Estimates for ideal, clean interfaces

## CaH2(001) [Pnma] with a Mo2GaC(0001) [P63/mmc] overlayer
surrogate r²SCAN+rVV10 results
remark: this method failed a lab check: work of separation
work of separation W_sep: 2.1 J/m²

## NbB2(11-20) [P6/mmm] with a LaPt2(111) [Fd-3m] overlayer
surrogate r²SCAN+rVV10 results
work of separation W_sep: 3.3 J/m²

## Hf(0001)/Ta-terminated ε-Fe2N-type Ta2N(10−11) interface
surrogate r²SCAN+rVV10 results
remark: this method has passed no lab check, and failed one on pairs that react
work of separation W_sep: 4.5 J/m²

## PtSn(10-10) [P63/mmc] with a ScSb(100) [Fm-3m] overlayer
surrogate r²SCAN+rVV10 results
work of separation W_sep: 1 J/m²

## K3OI(100) [Pm-3m] with a FePt(001) [P4/mmm] overlayer
surrogate r²SCAN+rVV10 results
remark: this method failed a lab check: work of separation
work of separation W_sep: 1.4 J/m²

## Zr(0001)/N-terminated antiperovskite-type Ti3AlN(001) interface
surrogate r²SCAN+rVV10 results
remark: this method has passed no lab check, and failed one on pairs that react
work of separation W_sep: 3.6 J/m²

## Ti5Al2C3(0001) [R-3m] with a ScB2(11-20) [P6/mmm] overlayer
surrogate r²SCAN+rVV10 results
work of separation W_sep: 4.2 J/m²

## PdGa(110) [P213] with a Mg(10-10) [P63/mmc] overlayer
surrogate r²SCAN+rVV10 results
work of separation W_sep: 2.5 J/m²

## BaAl2O4(0001) [P6322] with a K2Se(111) [Fm-3m] overlayer
surrogate r²SCAN+rVV10 results
work of separation W_sep: 1.6 J/m²

## Co(10-11) [P63/mmc] with a WC(11-20) [P-6m2] overlayer
surrogate r²SCAN+rVV10 results
work of separation W_sep: 4.4 J/m²

## NaRhO2(0001) [R-3m] with an AlNbO4(001) [C2/m] overlayer
surrogate r²SCAN+rVV10 results
work of separation W_sep: 0.7 J/m²

## Cmc21 MoP2(010) on Fd-3m Ge(111)
surrogate r²SCAN+rVV10 results
remark: this method failed a lab check: work of separation
work of separation W_sep: 1.5 J/m²

## TaAs(001) [I41md] with a PdTe2(0001) [P-3m1] overlayer
surrogate r²SCAN+rVV10 results
work of separation W_sep: 2.4 J/m²

## Ba4Sb2O(001) [I4/mmm] with an AlTi4N3(0001) [P63/mmc] overlayer
surrogate r²SCAN+rVV10 results
remark: this method failed a lab check: work of separation
work of separation W_sep: 1.5 J/m²

## Gd2BiO2(001) [I4/mmm] with a NiSb(10-10) [P63/mmc] overlayer
surrogate r²SCAN+rVV10 results
work of separation W_sep: 2.2 J/m²

## Ga(111) [Cmce] with a Sn(100) [I41/amd] overlayer
surrogate r²SCAN+rVV10 results
work of separation W_sep: 1.2 J/m²